Estimates, from a fitted model

# ML-estimated static relative permittivity; ML-estimated hardness H [GPa]; ML-estimated rigidity modulus [GPa]; ML-estimated melting point [kelvins]; ML-estimated thermal conductivity λ [W m⁻¹ K⁻¹]
Ba2Tb2Ti2V3O15 = 40 7.0 58 1883 1.42
Ti2ZnCa2O7 = 64 7.7 62 1742 1.80